Surrogate-model predictions

| formula | symmetry | case | functional | migration barrier [eV] |
|---|---|---|---|---|
| 4H-silicon carbide | P63mc | migration of the S_C–Vac_C pair, charge state +1 | estimated r²SCAN | 4.18 |
| wurtzite aluminum nitride | P63mc | migration of the O_N–Vac_N pair, charge state +4 | ML-r²SCAN | 2.54 |
| bulk 2H-tungsten disulphide | P63/mmc | migration of the Sn interstitial, charge state 0 | ML-predicted r²SCAN | 1.21 |
| ZnTe | F-43m | N migration by the interstitial mechanism, zinc-blende, charge +1 | ML-estimated r²SCAN | 0.77 |